Estimated by a model fitted to DFT

Q: What does ML-HSE06 give for a complex of a Be_C substitution and a Ge atom occupying a Si site in 4H-SiC (space group P63mc) (remark: shallow levels aren't counted)?
A: The E(0/-1) − E_VBM is 0.98 eV.

Task: estimate the ML-HSE06 result for interstitial sodium beside a zirconium atom occupying an aluminum site in alpha-Al2O3.
Answer: binding energy (positive if they attract) (Zr_Al(-1) + Na_i(0) → Zr_Al–Na_i(-1)) 1.8 eV

Q: What does ML-estimated HSE06 give for a complex of a Sc_Hf substitution and a F_i interstitial in polar orthorhombic HfO2 (remark: shallow levels aren't counted)?
A: The +1/0 charge-state transition energy above the VBM is 0.57 eV.

Q: What does ML-HSE06 give for the Ge_Ga substitutional defect immediately neighbouring the N_i defect in InGaZnO4 (space group P2/m) (an ordered alloy)?
A: The energy lowering upon pairing, Ge_Ga(+1) + N_i(+1) → Ge_Ga–N_i(+2) is -0.45 eV.

Q: What does ML-predicted HSE06 give for B replacing an In atom paired with interstitial H in bixbyite In2O3 (space group Ia-3)?
A: The binding energy with pair and constituents neutral is 0.89 eV.

Q: What does surrogate r2SCAN meta-GGA give for interstitial vanadium diffusion in rutile tin dioxide (space group #136) (doubly positive)?
A: The migration barrier is 0.93 eV.

Task: estimate the estimated HSE06 result for Zr interstitial [+1] in WS2 (space group P63/mmc) (bulk 2H).
Answer: kinetic barrier to long-range diffusion 1.54 eV

Q: What does estimated HSE06 give for a Ni_i interstitial beside bismuth substituting for carbon in diamond?
A: The binding energy at E_F = the conduction band's bottom is 1.23 eV.

Task: estimate the ML-estimated r2SCAN result for mobile interstitial Mo, q = +1 in BeO (wurtzite).
Answer: activation energy for migration 1.78 eV

Task: estimate the ML-predicted HSE06 result for the O-on-Zr substitution paired with Ga occupying one O site at nearest-neighbour distance in Hf0.5Zr0.5O2 in hafnia's polar orthorhombic form, with Hf and Zr in alternate (001) planes.
Answer: binding energy (positive if they attract) (Fermi level at the host's own trapped hole's level) 1.06 eV

Task: estimate the ML-estimated r2SCAN result for Al_N + V_N complex in TaN (space group P-6m2) (WC-type).
Answer: migration barrier 5.01 eV

Q: What does estimated r2SCAN give for Cl in interstitial configuration in charge state -1 in Si (space group Fd-3m) (diamond-cubic)?
A: The migration enthalpy is 1.21 eV.